crystal, symmetry, system, theory, solution energy E_sol (elemental solute reference) [eV]
Ag, "P6₃/mmc, no. 194", dilute As solute, ML-r2SCAN, 0.32
Bi, "R-3m, no. 166", dilute Ba solute, ML-r²SCAN+rVV10, -1.31